Estimated by a model fitted to DFT

ML-r2SCAN+rVV10 run on Fm3̄m Ag(110)/R3̄m NaLuS₂(101̄4) junction (remark: this method failed a lab check: work of separation) finished: interface separation energy = 0.93 J m-2